Task: estimate the ML-DFT-r2SCAN result for hexagonal Mg3Ti6Ga3Ni2Ir4 [#189].
Answer: resistivity times mean free path along best axis 21 ×10⁻¹⁶ Ω m²

Q: What does ML-DFT-r2SCAN give for monoclinic InRh2 [#12]?
A: The resistivity times mean free path along best axis is 10 ×10⁻¹⁶ Ω m².

Q: What does ML-DFT-r2SCAN give for orthorhombic Ca5Y2Si2 [#46]?
A: The resistivity times mean free path along best axis is 46 ×10⁻¹⁶ Ω m².

Task: estimate the ML-DFT-r2SCAN result for orthorhombic V3Ir3Pt2 [#71].
Answer: resistivity times mean free path along best axis 8 ×10⁻¹⁶ Ω m²

Q: What does ML-DFT-r2SCAN give for tetragonal SrCa2Mg3 [#123]?
A: The resistivity times mean free path along best axis is 13 ×10⁻¹⁶ Ω m².

Q: What does ML-DFT-r2SCAN give for HfNi5Bi2 [Immm]?
A: The resistivity times mean free path along best axis is 11 ×10⁻¹⁶ Ω m².

Task: estimate the ML-DFT-r2SCAN result for trigonal NbMoGaC [#164].
Answer: resistivity times mean free path along best axis 10 ×10⁻¹⁶ Ω m²

Task: estimate the ML-DFT-r2SCAN result for orthorhombic YFe6Ni6 [#71].
Answer: resistivity times mean free path along best axis 12 ×10⁻¹⁶ Ω m²

Task: estimate the ML-DFT-r2SCAN result for Y5In2Si [I4/mcm].
Answer: resistivity times mean free path along best axis 32 ×10⁻¹⁶ Ω m²

Task: estimate the ML-DFT-r2SCAN result for monoclinic La4ScTi3In2Mo [#10].
Answer: resistivity times mean free path along best axis 24 ×10⁻¹⁶ Ω m²

Q: What does ML-DFT-r2SCAN give for orthorhombic CaNi2As [#62]?
A: The resistivity times mean free path along best axis is 18 ×10⁻¹⁶ Ω m².

Q: What does ML-DFT-r2SCAN give for tetragonal VCrRu2 [#123]?
A: The resistivity times mean free path along best axis is 10 ×10⁻¹⁶ Ω m².

Q: What does ML-DFT-r2SCAN give for tetragonal Al9In12Ga6Pd8 [#115]?
A: The resistivity times mean free path along best axis is 13 ×10⁻¹⁶ Ω m².

Q: What does ML-r²SCAN+rVV10 give for tetragonal TiVN2 [#141]?
A: The resistivity times mean free path along best axis is 13 ×10⁻¹⁶ Ω m².

Task: estimate the ML-DFT-r2SCAN result for trigonal Zr6V2Ag3Pd13 [#156].
Answer: resistivity times mean free path along best axis 24 ×10⁻¹⁶ Ω m²

Q: What does ML-r²SCAN+rVV10 give for La8SnBi5 [I-4]?
A: The resistivity times mean free path along best axis is 40 ×10⁻¹⁶ Ω m².